Estimates, from a fitted model

Each compound, then its ML-estimated stiffness coefficient C12 [GPa]
ordered Ba$_{0.6}$Ca$_{0.4}$Cl$_{2}$: 18.1
I4/mmm Cs$_{1.6}$Rb$_{0.4}$HgF$_{4}$: 26.0
Na3Fe2Ag2F11: 39.1
Sc$_{3}$Pr: 34.1
Fm-3m Zr0.72Y0.28O1.909: 100
Im-3m PBaW: 34.5
YGa$_{1.38}$Al$_{0.62}$: 53
BNO3: 15.7
AgSbCl6: 11.5
Nb$_{0.02}$Ti$_{0.98}$: 88
NaNdSe2: 24.4
IrCaBaF$_{8}$: 30.1
Hf$_{2}$Y$_{2}$O$_{5}$S$_{2}$: 104
BaRbH$_{3}$: 8.2
BaScClF4: 36.0
Pd$_{2}$Rb: 55